These calculated values have been blurred a little, so none is exact.

In this work, the upper bound on the migration barrier (in all three dimensions) for Pd migration by the interstitial mechanism in ZrSiO4 (I41/amd, zircon-type, charge +2) at the approximate DFT-r2SCAN level is about 2.18 eV.
Note on the Sb(0001)/W2C(111) interface: work of separation with approximate r2SCAN+rVV10 is about 2.0 J/m².
Q: What is the approximate DFT-HSE06 binding energy (positive if they attract) (Fermi level at the conduction band's bottom) for substitutional silicon paired with substitutional tin in cubic diamond (C) (remark: Si_C–Sn_C(-2) may not be converged)? A: -1.25 eV.
At the approximate DFT-HSE06 level, the transition level below conduction band (+1/0) for Si on B's site next to a vacancy of N in h-BN (P63/mmc) (remark: Si_B–v_N(0) has rearranged away from the named sites) is about 3.8 eV.
Applied to P4/mcc TaTe4(110) on P4/mbm Ta3B2(100), approximate r2SCAN+rVV10 gives the work of separation as 2.23 J/m².
In this work, the segregation energy (from the interior of Si0.25Ge0.75) for Mg in place of Ge or Si at the interface of Ge on Si0.25Ge0.75(001) (1.59×10¹⁴ per cm²) (remark: the alloy is an ordered stand-in) at the approximate DFT-r2SCAN level is -0.24 eV.
Note on phosphorus-vacancy-assisted migration of phosphorus-site nitrogen in GaP (1- charge state): migration barrier (in all three dimensions) with approximate DFT-r2SCAN is about 2.37 eV.
If approximate DFT-r2SCAN is used for gallium-site lithium paired with gallium-site silicon in GaN, the resulting binding energy (positive if they attract) (Li_Ga(-1) + Si_Ga(+1) → Li_Ga–Si_Ga(0)) is 0.84 eV.
Applied to Cl as an interstitial at the interface of In0.25Ga0.75As on GaAs(001) (1.56×10¹⁴ per cm²), approximate DFT-HSE06 gives the energy relative to the main interface site (as an interstitial, in the interior of GaAs) as 0.40 eV.
Approximate DFT-r2SCAN | phosphorus substituted for germanium or silicon at the interface of Si0.5Ge0.5 grown on Si(001) (1.69×10¹⁴ atoms/cm²) (remark: the alloy is an ordered stand-in) | segregation energy (from the interior of Si0.5Ge0.5) | -0.16 eV
Result for interfacial Be occupying Al or In lattice sites in the In0.5Al0.5As/InP(001) heterostructure (1.43×10¹⁴ atoms/cm²), approximate DFT-HSE06 level, segregation energy (from the interior of In0.5Al0.5As): -0.09 eV.
The short answer is that the approximate r2SCAN with HSE06 band edges electron barrier for the diamond(111)/LaPb3 interface (remark: this method failed its lab check) is about 3.8 eV.
The predicted binding energy (positive if they attract) (Mg_Hf(+1) + Sc_Hf(0) → Mg_Hf–Sc_Hf(+1)) for hafnium-site magnesium paired with hafnium-site scandium in ordered Hf0.5Zr0.5O2 (Pc, modeled as an ordered alloy) (remark: the host may rearrange around Mg_Hf–Sc_Hf(+1); the host may rearrange around Mg_Hf(+1); a lower state of Mg_Hf(+1) may be missing), using approximate DFT-HSE06, is about 1.23 eV.
